Estimates, from a fitted model

For each compound: ML-estimated Debye temperature [kelvins]; ML-estimated atomic volume [Å^3]
Dy0.6Hf0.4 | 180 28.0
LiCoAs | 320 14.14
InNi2Sb | 280 16.41
YGeTe | 270 25.3
Y2AuC4Se4O2F4 | 170 20.2
Cr6P4Zn (space group #187) | 510 12.84
SiFe3O | 500 10.88
Ba2Y0.94Ho0.06Cu3O6.85 | 400 13.41
Zr4Sn2O | 270 19.30
Sr2CoZn2As2O2 | 250 17.32
YCoPd | 270 17.19
Ce0.0769Fe0.3995Ru0.0082Ga0.5154 | 350 14.86
TbGaMn (space group #194) | 290 20.4
SrGeRu | 250 22.8
Bi2Rh3Te2 | 190 22.1
RbPd2S2 | 190 22.3
LaAs12Pt4 | 280 19.61
Cr0.1Rh0.9 | 470 13.69
AgHoSnGe2 | 240 21.0
LuSi2Cu | 400 16.37
Cd2In2Se5 | 170 27.6
Pt0.34Pd0.66Te2 | 210 24.2
TlNdS2 | 200 27.3